Machine-learning estimates, not calculations

estimated r2SCAN+rVV10 gives Sc2Se3(001) (Fddd) with a GaSe(0001) (P63/mmc) overlayer a work of separation W_sep of 0.26 J/m2.
estimated r2SCAN+rVV10 gives Sr4P2O(001) (I4/mmm) with a HfO2(110) (Pca21) overlayer a work of separation W_sep of 2 J/m2.
estimated r2SCAN+rVV10 predicts that NbN(10-10) (P-6m2) with a WSi2(101) (I4/mmm) overlayer has a work of separation W_sep of 2.46 J/m2.
estimated r2SCAN+rVV10 gives P21/m HfTe3(001) on I-43d Y2C3(110) a work of separation W_sep of 1.77 J/m2.
estimated r2SCAN+rVV10 predicts that Bi3Se4(0001) (R-3m) with a Hf(0001) (P63/mmc) overlayer has a work of separation W_sep of 3.31 J/m2.
estimated r2SCAN+rVV10 gives Y3Ge4(001) (Cmcm) with a ZrTe5(010) (Cmcm) overlayer a work of separation W_sep of 0.96 J/m2.
estimated r2SCAN+rVV10 predicts that Fm-3m Pt(110) on C2/m In2Ge2O7(010) (remark: this method failed a lab check: work of separation) has a work of separation W_sep of 1.7 J/m2.
estimated r2SCAN+rVV10 predicts that AlInN2(010) (Pmc21) [wurtzite (10-10)] with a Sr3Ti2O7(001) (I4/mmm) overlayer has a work of separation W_sep of 1.01 J/m2.
estimated r2SCAN+rVV10 predicts that Ta2Si(112) (I4/mcm) with a Be(0001) (P63/mmc) overlayer has a work of separation W_sep of 3.52 J/m2.
estimated r2SCAN+rVV10 gives Pm-3m Ca3SnO(100) on P-4m2 HgCdTe2(001) [zincblende (100)] a work of separation W_sep of 1.09 J/m2.
estimated r2SCAN+rVV10 predicts that P4/mbm Hf3Ge2(110) on P63/mmc K3P(10-10) (remark: this method failed a lab check: work of separation) has a work of separation W_sep of 1.51 J/m2.
estimated r2SCAN+rVV10 predicts that Tm2O2S(0001) (P-3m1) with a NiS(10-11) (R3m) overlayer (remark: this method failed a lab check: work of separation) has a work of separation W_sep of 0.79 J/m2.